Estimates, from a fitted model

For each compound: ML-estimated band-gap energy [eV]; ML-estimated microhardness [GPa]
NaO6S2Sc = 5.7, 3.86
Fe2Na3P5Zn3 = 0.8, 3.92
MgS6Sb2 = 1.8, 1.87
Na2O7SrTa2 = 3.8, 6.8
SrHf0.29Si0.71S3 = 2.8, 2.84
N2Na3Nb3O10Zr2 = 2.7, 7.6
Al0.85Ga0.15As0.47Sb0.53 = 1.5, 4.68
Cmcm SrBiClS0.06O1.94 = 3.4, 1.96
Na0.75K1.25SiP2 = 2.0, 2.91
OS6Si2Sr2Zn = 4.3, 3.19
Cr2O6VZn = 1.6, 11.9
Nb2Rb3S9 = 2.2, 1.22
Ba3B1.8Ga0.2N4 = 3.0, 4.31
TlC3Hg4H6Cl0.9Br0.1 = 2.4, 1.09
B5Cu3O9 = 3.8, 14.4
Ga0.1B0.9N = 5.3, 28.1
Ge2Mg3Na2S8 = 3.3, 2.50
Ag4ErLa3Te8 = 1.0, 1.32
Pb0.21Sn0.79S = 1.1, 0.75
BCl20Rb3Zr7 = 1.7, 2.01
Fm-3m Ca0.96Pb0.04S = 4.1, 2.71
SmCoSe2FO6 = 3.4, 3.94
Na1.2Li1.8InP2O8 = 5.3, 4.66
Si2Ru = 0.8, 12.4